La3YO6 (R-3, rhombohedral), nitrogen atom occupying an oxygen lattice site by ML-r2SCAN with HSE06 band edges (remark: further charges may be stable) => (0/-) CTL above the VBM 2.27 eV
Zn5(BO3)3F (Pnma), F vacancy by ML-r2SCAN with HSE06 band edges (remark: further charges may be stable) => (0/-) CTL above the VBM 4.26 eV
Na2HfSi2O7 (P-1, triclinic), scandium atom occupying a hafnium lattice site by ML-DD-RSH-CAM (remark: further charges may be stable) => (0/-) CTL above the VBM 2.70 eV
benitoite-type KMgP3O9, antisite magnesium on the potassium sublattice by ML-DFT-HSE06 (remark: further charges may be stable) => (0/-) CTL above the VBM 6.28 eV
ordered Al2CSe0.5S0.5 (I-4, tetragonal), gallium atom occupying an aluminum lattice site by ML-DFT-HSE06 (remark: further charges may be stable) => (0/-) CTL above the VBM 2.75 eV
Ag2HgSiS4 (Pmn2_1, orthorhombic), antisite silver on the mercury sublattice by ML-DFT-HSE06 (remark: further charges may be stable) => (0/-) CTL above the VBM 0.10 eV
HfSnO4 (Cmmm), Nb on Hf's site by ML-DD-RSH-CAM (remark: further charges may be stable) => (0/-) CTL above the VBM 5.23 eV
SrSO4 (Pnma), N on O's site by ML-DD-RSH-CAM (remark: further charges may be stable) => (0/-) CTL above the VBM 4.61 eV
ScB3N4 (Cm), Sc vacancy by ML-DFT-HSE06 (remark: further charges may be stable) => (0/-) CTL above the VBM 1.96 eV
Gd3ScO6 (R-3), interstitial Gd by ML-DD-RSH-CAM (remark: further charges may be stable) => (0/-) CTL above the VBM 6.61 eV
GaAlAs2 (P-4m2), Ni on Ga's site by ML-DD-RSH-CAM (remark: further charges may be stable) => (0/-) CTL above the VBM 0.45 eV
AuPS4 (P-1, triclinic), iodine atom occupying a sulfur lattice site by ML-DFT-HSE06 (remark: further charges may be stable) => (0/-) CTL above the VBM 1.51 eV
MgGa2O4 (Pna2_1, orthorhombic), lithium atom occupying a magnesium lattice site by ML-DFT-HSE06 (remark: further charges may be stable) => (0/-) CTL above the VBM 1.02 eV
Cd3(PO4)2 (P2_1/c, monoclinic), praseodymium atom occupying a cadmium lattice site by ML-DFT-HSE06 (remark: further charges may be stable; 4f levels left out) => (0/-) CTL above the VBM 4.24 eV
Mg2SiO4 (P-3m1, trigonal), nitrogen atom occupying an oxygen lattice site by ML-DFT-HSE06 (remark: further charges may be stable) => (0/-) CTL above the VBM 2.67 eV
Cr2Si2TeWO16 (C2221), F on O's site by ML-DFT-HSE06 (remark: further charges may be stable) => (0/-) CTL above the VBM 3.15 eV
CaLaSiPS6 (R3, rhombohedral), silicon-site vacancy by ML-r2SCAN with HSE06 band edges (remark: further charges may be stable) => (0/-) CTL above the VBM 1.53 eV
PdSeO3 (C2/m, monoclinic), carbon atom occupying an oxygen lattice site by ML-r2SCAN+rVV10 with HSE06 band edges (remark: further charges may be stable) => (0/-) CTL above the VBM 1.53 eV
GeSi11C12 (P-4m2, tetragonal), germanium-site vacancy by ML-r2SCAN with HSE06 band edges (remark: further charges may be stable) => (0/-) CTL above the VBM 1.58 eV
H22C24Br3N13O8 (P-1, triclinic), indium atom occupying an oxygen lattice site by ML-r2SCAN+rVV10 with HSE06 band edges (remark: further charges may be stable) => (0/-) CTL above the VBM 2.28 eV
AgInSnTe4 (I-4, tetragonal), antisite silver on the indium sublattice by ML-r2SCAN+rVV10 with HSE06 band edges (remark: further charges may be stable) => (0/-) CTL above the VBM 0.17 eV
Sc2O3 (Ia-3, cubic), tin atom occupying a scandium lattice site by ML-DFT-HSE06 (remark: further charges may be stable) => (0/-) CTL above the VBM 4.44 eV
CaMgZnP2 (P2/m, monoclinic), antisite zinc on the calcium sublattice by ML-DFT-HSE06 (remark: further charges may be stable) => (0/-) CTL above the VBM 1.43 eV
Cr2S3 (P-1), S vacancy by ML-DFT-HSE06 (remark: further charges may be stable) => (0/-) CTL above the VBM 1.36 eV